Machine-learning estimates, not calculations

Within estimated HSE06, substitutional C on the Al sublattice next to an extra, interstitial Li atom in rhombohedral LaAlO3 (remark: shallow levels aren't counted) is found to have a position of the 0/-1 level above the VBM of 4.85 eV. Within estimated r2SCAN, the +2 state of S interstitial in Si2N2O (orthorhombic) is found to have a migration barrier of 0.99 eV. Within ML-estimated r2SCAN, Te on the O site paired with a O vacancy with charge 0 in tetragonal ZrO2 is found to have a hopping barrier for long-range diffusion of 2.85 eV. Within ML-estimated r2SCAN, vacancy-assisted Ni on Hf sites (with V_Hf) in the -2 charge state in HfO2 (polar orthorhombic) is found to have a hopping barrier for long-range diffusion of 2.88 eV.